Rough figures, taken from calculations and perturbed at random

approximate HSE06 predicts that a complex of interstitial O and interstitial O in monoclinic HfO2 in P21/c (remark: O_i–O_i(-4) may not be converged) has a transition level above valence band (-2/-4) of 2.99 eV.